Approximate values from a learned model for materials that may not exist (not simulated directly)

* Hg6Mo28Os14C23 in P-3: ML-DFT (r2SCAN) mean linear thermal expansion at 300 K 6.1 ppm/K
* Cu2O(110)/hexagonal MoS2(0001) interface: ML-r²SCAN+rVV10 (remark: this method failed a lab check) work of separation 0.81 J/m²
* NiBi2 on SiGe(001): ML-r²SCAN with HSE06 band edges (remark: this method failed a lab check) electron barrier 0.75 eV
* amorphous TaTiSiZrOx (Ta:Ti:Si:Zr = 46:42:8:4): ML-DFT (r2SCAN) (remark: a learned potential made the glass) static dielectric constant 20.4
* HfTiO4 in I4_1/a, H in an interstitial position (H_i): ML-hybrid DFT (HSE06) (remark: further charges may be stable) transition level above valence band (+1/0) 3.80 eV
* CaZrO3 in Pnma, substitutional Nb on the Zr site (Nb_Zr): ML-r²SCAN with HSE06 band edges (remark: further charges may be stable) transition level above valence band (+1/0) 4.45 eV
* monolayer HfSe2 on VTe2: ML-r²SCAN+rVV10 with HSE06 band edges (remark: this method failed a lab check) electron barrier 0.27 eV
* (110)-oriented BaPd4Te2 surface in P4_2/mnm: ML-DFT (r2SCAN) work function 3.73 eV
* junction between In0.0625Ga0.9375As0.25P0.75 and Al0.125Ga0.875As0.8125Sb0.1875, pseudomorphic on GaP(001): ML-HSE06+SOC (remark: this method failed a lab check) electron barrier from the first layer into the second -0.18 eV
* LaHgSn in P6_3mc: ML-DFT (r2SCAN) phonon-limited resistivity at 300 K 92 μΩ cm
* Mg2B24C in P-4n2, H in an interstitial position (H_i): ML-DD-RSH-CAM (remark: further charges may be stable) transition level above valence band (+1/0) 2.45 eV
* Ba2InPaO6 in Fm-3m: ML-DFT (r2SCAN) electronic permittivity by r2SCAN 4.17
* film of AuPb2 on InGaAs2(110): ML-r²SCAN with HSE06 band edges (remark: this method failed a lab check) electron barrier 0.11 eV
* amorphous Si83Co12Ca5 oxynitride with 19% N: ML-r²SCAN+rVV10 (remark: a learned potential made the glass) density 2.69 g/cm³
* Ta3SiBi3O14 in P2_12_12_1: ML-r²SCAN+rVV10 shear modulus 63 GPa
* film of Sc2Sb on AlGaSb2(110): ML-r²SCAN with HSE06 band edges (remark: this method failed a lab check) electron barrier 0.33 eV
* a-Ti0.7Si0.3O2–1L-MoSe2 interface: ML-r²SCAN with hybrid band edges (remark: a learned potential made the glass; this method failed a lab check) electron barrier 0.41 eV
* (001)-oriented Zr2MoCo surface in P4/mmm: an ML model of the study of adsorption in HSE06+D4 (starting from r²SCAN's structures) adsorption energy of COOH by HSE06+D4 -3.12 eV
* TiSn7O16 in Immm, substitutional Rh on the Ti site (Rh_Ti), in the growth that favours it most: ML-r²SCAN with HSE06 band edges (remark: further charges may be stable) formation energy with Fermi level in mid gap 0.58 eV
* Fe3ZnSi2 in Cmcm: ML-r²SCAN+rVV10 bulk modulus 164 GPa
* amorphous Si-Y-O-N (cation ratio Si:Y = 71:29, N/(N+O) = 0.4): ML-DFT (r2SCAN) (remark: a learned potential made the glass) formation energy -2.37 eV/atom
* CuSbTe2 in P63mc, Cu and Sb on each other's sites, charge: 0: ML-DFT (r2SCAN) energy to exchange two nearby atoms 0.73 eV
* face-centered cubic Au, dilute limit of Ge doping: ML-DFT (r2SCAN) heat of solution from its element 0.65 eV
* NiPuF6 in R-3: ML-r²SCAN+U hole mass 14.2 m_e
* amorphous Hf40In33Cu27 oxide: ML-r²SCAN with HSE06's shift (remark: a learned potential made the glass; this method failed a lab check) predicted Tauc gap 3.55 eV
* (20-1)-oriented Sb4As2Se3 surface in C2/m: ML-DFT (r2SCAN) surface energy 0.14 J/m2
* Ti3ZrO8 in P63/mmc: ML-DFT (r2SCAN) formation energy -3.30 eV/atom
* CuGeAsS in R3m, substitutional F on the S site (F_S): ML-r²SCAN with HSE06 band edges (remark: further charges may be stable) transition level above valence band (+1/0) 0.35 eV
* YMg5Pd6 in P2/m: ML-DFT (r2SCAN) predicted band gap 0.00 eV
* (010)-oriented WRu3 surface in Pmmn: ML-DFT (r2SCAN) surface energy 2.86 J/m2
* Ba5In4Te4Se7 in Imm2, (010) surface, from the bulk band edges: ML-r²SCAN+rVV10 ionization energy 5.58 eV
* (010)-oriented SnP2O6F2 surface in P2_1/c, from the bulk band edges: ML-r²SCAN+rVV10 ionization energy 9.41 eV